Task: estimate the ML model of a dielectric-dependent hybrid + spin-orbit coupling result for the β-(Al<sub>x</sub>Ga<sub>1−x</sub>)<sub>2</sub>O<sub>3</sub> (x = 0.25)/β-AlIn<sub>x</sub>Ga<sub>1−x</sub>O<sub>3</sub> (x = 0.5) interface, coherently strained to (001)-oriented β-Al<sub>1.25</sub>In<sub>0.5</sub>Ga<sub>0.25</sub>O<sub>3</sub> (remark: this method failed a lab check).
Answer: valence band lineup (β-Al<sub>0.5</sub>Ga<sub>1.5</sub>O<sub>3</sub> measured from β-AlIn<sub>0.5</sub>Ga<sub>0.5</sub>O<sub>3</sub>) 0.0 eV